Estimates, from a fitted model

For each compound: ML-estimated band gap energy [eV]; ML-estimated mean atomic volume [Å³]; ML-estimated Debye temperature [K]
Al₀.₇Ga₀.₃P | 2.4 20.4 490
Sn₀.₉₇In₀.₀₃Te | 0.24 31.8 200
As₂BeSi | 1.7 18.75 460
Ir₀.₉₁Se₁.₉S₀.₁ | 0.79 19.17 250
EuCu2Si0.2Ge0.8Se4 | 1.9 23.2 220
CdBiO2F | 3.1 15.35 240
Ni1.2Co1.8O4 | 1.3 9.53 460
KAsS₀.₁₂W₁.₈₈O₉ | 3.5 14.49 320